Estimated by a model fitted to DFT

Calculations on ZnSe2(110) (Pa-3)/LaYO3(001) (Pnma) with ML-r²SCAN+rVV10 yield a work of separation of 1.29 J/m^2.

With ML-r²SCAN+rVV10, we obtain for Pnma SrCaSi(100) on R-3c Al2O3(01-12) a work of separation of 1.12 J/m^2.